Machine-learning estimates, not calculations

ML-r2SCAN+rVV10 predicts that SiO2(100) [I-42d] on Ca4Sb2O(001) [I4/mmm] has a W_sep of 1.3 J m⁻².

ML-r2SCAN+rVV10 gives LaMg3(110) [Fm-3m] on Ag(100) [Fm-3m] a W_sep of 2.03 J m⁻².

ML-r2SCAN+rVV10 gives Ti3SiC2(0001) [P63/mmc] on AuZn(110) [Pm-3m] a W_sep of 3.86 J m⁻².

ML-r2SCAN+rVV10 predicts that SrRuO3(100) [Pnma] on Al(110) [Fm-3m] has a W_sep of 2.83 J m⁻².

ML-r2SCAN+rVV10 gives the TiAl(101)–SrMoO4(001) interface (remark: this method failed a lab check: a work of adhesion's change between two substrates) a W_sep of 1.39 J m⁻².

ML-r2SCAN+rVV10 predicts that Ba4Ta2O9(0001) [P63/m] on K3Sb(0001) [P63/mmc] has a W_sep of 0.8 J m⁻².

ML-r2SCAN+rVV10 gives Hf(10-10) [P63/mmc] on ZrPtGe(101) [Pnma] a W_sep of 4.07 J m⁻².

ML-r2SCAN+rVV10 predicts that P63/m Nb3S4(11-20) on Fm-3m LaH2(111) has a W_sep of 1.48 J m⁻².

ML-r2SCAN+rVV10 predicts that Sn(110) [I41/amd] on As2Te3(201) [C2/m] (remark: this method failed a lab check: work of separation) has a W_sep of 0.54 J m⁻².

ML-r2SCAN+rVV10 predicts that LuRh2(100) [Fd-3m] on Bi2TeO5(100) [Aem2] (remark: this method failed a lab check: work of separation) has a W_sep of 2.12 J m⁻².

ML-r2SCAN+rVV10 gives PtIn2(111) [Fm-3m] on Sr2NI(10-14) [R-3m] (remark: this method failed a lab check: work of separation) a W_sep of 0.86 J m⁻².

ML-r2SCAN+rVV10 gives RuAl(110) on Ta-ended TaN(0001) (tungsten carbide structure) (remark: this method has passed no lab check, and failed one on pairs that react) a W_sep of 5.59 J m⁻².

ML-r2SCAN+rVV10 predicts that the La(001)–AlN(11−20) interface (remark: this method failed its lab check) has a W_sep of 1.88 J m⁻².

ML-r2SCAN+rVV10 gives WP2(010) [Cmc21] on Nb2C(100) [Pnma] a W_sep of 4.46 J m⁻².

ML-r2SCAN+rVV10 gives Ga(111) [Cmce] on TmTl(110) [Pm-3m] a W_sep of 1.94 J m⁻².

ML-r2SCAN+rVV10 gives C(111) [Fd-3m] on BeS(110) [F-43m] a W_sep of 1.78 J m⁻².

ML-r2SCAN+rVV10 gives ZrGe2(010) [Cmcm] on RbPrSe2(0001) [R-3m] (remark: this method failed a lab check: work of separation) a W_sep of 0.44 J m⁻².

ML-r2SCAN+rVV10 gives LaCuO3(10-14) [R-3c] on LuIr2(110) [Fd-3m] a W_sep of 4.27 J m⁻².

ML-r2SCAN+rVV10 predicts that ThN(110) [Fm-3m] on LaBi(100) [Fm-3m] has a W_sep of 1.12 J m⁻².

ML-r2SCAN+rVV10 predicts that Ti3InN(110) [Pm-3m] on Ag(110) [Fm-3m] has a W_sep of 3.68 J m⁻².

ML-r2SCAN+rVV10 predicts that Pt3Sn(111) on Al-ended V2AlC(0001) (211 MAX structure) (remark: this method has passed no lab check, and failed one on pairs that react) has a W_sep of 4.08 J m⁻².

ML-r2SCAN+rVV10 gives NiAl(110) [Pm-3m] on Hf5Ge3(10-11) [P63/mcm] a W_sep of 2.94 J m⁻².

ML-r2SCAN+rVV10 gives Sr3BiN(110) [Pm-3m] on GeTe(110) [Fm-3m] a W_sep of 0.83 J m⁻².

ML-r2SCAN+rVV10 gives TiGe2(010) [Fddd] on CrO2(101) [P42/mnm] a W_sep of 2.49 J m⁻².